Estimates, from a fitted model

For each compound: ML-estimated bulk modulus B [GPa]; ML-estimated Debye temperature [K]; ML-estimated volume per atom [Å³/atom]
Cu0.02Pt0.98O2 216 380 11.0
CSeSi6 86 510 17.6
As4Ti3 105 380 17.6
Ce2CoGa8 85 300 18.8
Zr1.29Cr1.71 119 320 16.6
Na0.71V0.6Co0.4O2 74 400 12.7
F5RbZr 27.6 260 15.9
AuMoS 123 240 17.4